Q: What does ML-r2SCAN+U give for a (112) slab of NiSO4 (#63)?
A: The ionization potential (IP) is 7.9 eV.

Q: What does ML-r2SCAN+U give for the (0001) surface of KNi2GeO3(AsO4) (R-3)?
A: The ionization potential (IP) is 4.4 eV.

Task: estimate the ML-DFT-r2SCAN result for a (112) slab of Zn2O(SO4) (#140).
Answer: ionization potential (IP) 7.0 eV

Q: What does ML-DFT-r2SCAN give for a (10-10) slab of CdS (#194)?
A: The ionization potential (IP) is 5.9 eV.

Q: What does ML-r2SCAN+rVV10 give for a (26-1) slab of Li4Ca3C2N6 (#12)?
A: The ionization potential (IP) is 3.5 eV.

Q: What does ML-DFT-r2SCAN give for the (130) surface of CeMgHf3N6 (Cmc21)?
A: The ionization potential (IP) is 3.8 eV.

Q: What does ML-DFT-r2SCAN give for a (110) slab of CuMgPdO4 (#74)?
A: The ionization potential (IP) is 5.4 eV.

Task: estimate the ML-r2SCAN+rVV10 result for a (10-11) slab of KPrSe2 (#166) (remark: 4f levels left out).
Answer: ionization potential (IP) 4.7 eV